compound	space group	method	conduction-band effective mass [m_0]
Na5ZnIn3Sn11	C2	ML-r2SCAN	0.29
RbYCdTe3	Cmcm	ML-r²SCAN+rVV10	0.61
MnCdAsBr	Pmma	ML-r²SCAN+rVV10	0.29
Zr2GeO6	P21/c	ML-r2SCAN	2.06
WBa3P4	C2/m	ML-r²SCAN+rVV10	0.99
SnCa4Te5	I4/mmm	ML-r²SCAN+rVV10	0.172
Cd2K2CsCl7	I4/mmm	ML-r²SCAN+rVV10	0.47
Cs2N3Cl	P4/mbm	ML-r²SCAN+rVV10	0.80
ReMoS3Cl	P-1	ML-r²SCAN+rVV10	0.90
Y2HgF8	P42/mmc	ML-r2SCAN	0.76
BiPbNaS3	P21/m	ML-r²SCAN+rVV10	0.34
LiRb2Tl3Cl6	C2/m	ML-r²SCAN+rVV10	0.62
RbCdErCl6	Cc	ML-r²SCAN+U+rVV10	0.72
NH4GeBO4	Pna21	ML-r2SCAN	0.52
CuGa3As2Te2	P-4m2	ML-r2SCAN	0.074
MgDy2S4	Pbam	ML-r2SCAN	0.52
Rb3Ca2SbO6	C2/m	ML-r2SCAN	0.44
Pb3SnZr2O12	Cmce	ML-r²SCAN+U	0.32
CrScMgS4	Imma	ML-r2SCAN	0.81
AlRbPo2	I4/mcm	ML-r²SCAN+rVV10	0.31
Zn3LaP3	P63/mmc	ML-r2SCAN	0.47
SrNb2O6 (strontium metaniobate)	C2221	ML-r2SCAN	1.87
MgPt2Nb2Ge	Pm	ML-r2SCAN	0.32
UCrBr6	C2/m	ML-r²SCAN+rVV10	4.4